{"compound": "Rb2NiSe3", "space_group": "C2/m", "method": "ML-r2SCAN+rVV10", "mean lattice thermal conductivity with one isotope of each element at 300 K by the Boltzmann equation in r2SCAN [W/(m K)]": 0.76}
{"compound": "C15H14N2O2S", "space_group": "P-1", "system": "at 300 kelvin", "method": "ML-r2SCAN", "isotopically pure lattice thermal conductivity [W/(m K)]": 1.52}
{"compound": "MgCdGa2Te4S", "space_group": "P-1", "system": "at 300 kelvin", "method": "ML-r2SCAN+rVV10", "isotopically pure lattice thermal conductivity [W/(m K)]": 2.96}
{"compound": "NiTiGe2O7", "space_group": "C2", "system": "at 300 K", "method": "ML-r2SCAN", "isotopically pure lattice thermal conductivity [W/(m K)]": 3.9}
{"compound": "Tl2MnBr6", "space_group": "Fm-3m", "system": "at 300 kelvin", "method": "ML-r2SCAN+U+rVV10", "isotopically pure lattice thermal conductivity [W/(m K)]": 0.44}
{"compound": "Al2Ge2NO8", "space_group": "I4/m", "system": "at 300 kelvin", "method": "ML-r2SCAN", "isotopically pure lattice thermal conductivity [W/(m K)]": 14.8}
{"compound": "Rb3TiCl6", "space_group": "I4", "system": "at 300 K", "method": "ML-r2SCAN+U+rVV10", "isotopically pure lattice thermal conductivity [W/(m K)]": 0.49}
{"compound": "Cr2(SiP2)3", "space_group": "R-3c", "system": "at 300 K", "method": "ML-r2SCAN", "isotopically pure lattice thermal conductivity [W/(m K)]": 36}
{"compound": "Ra2ZnTeO6", "space_group": "Fm-3m", "system": "at 300 K", "method": "ML-r2SCAN", "isotopically pure lattice thermal conductivity [W/(m K)]": 4.0}
{"compound": "Mg5In10Si3Sn2N20", "space_group": "Pmn2_1", "system": "temperature: 300", "method": "ML-r2SCAN", "mean lattice thermal conductivity with one isotope of each element at 300 K by the Boltzmann equation in r2SCAN [W/(m K)]": 27.5}
{"compound": "C10H18OS4", "space_group": "P2_1/c", "system": "at 300 kelvin", "method": "ML-r2SCAN+rVV10", "isotopically pure lattice thermal conductivity [W/(m K)]": 1.25}
{"compound": "BaCd(SO4)2", "space_group": "P1", "method": "ML-r2SCAN", "mean lattice thermal conductivity with one isotope of each element at 300 K by the Boltzmann equation in r2SCAN [W/(m K)]": 0.95}
{"compound": "Ba2Ti3Se8", "space_group": "C2/m", "system": "at 300 kelvin", "method": "ML-r2SCAN+rVV10", "isotopically pure lattice thermal conductivity [W/(m K)]": 1.03}
{"compound": "NaSrAs", "space_group": "P-62m", "method": "ML-r2SCAN", "mean lattice thermal conductivity with one isotope of each element at 300 K by the Boltzmann equation in r2SCAN [W/(m K)]": 2.61}
{"compound": "Li8P2Se", "space_group": "C2", "system": "at 300 kelvin", "method": "ML-r2SCAN", "isotopically pure lattice thermal conductivity [W/(m K)]": 1.72}
{"compound": "BiSbO4", "space_group": "P2/c", "system": "temperature: 300", "method": "ML-r2SCAN", "mean lattice thermal conductivity with one isotope of each element at 300 K by the Boltzmann equation in r2SCAN [W/(m K)]": 5.2}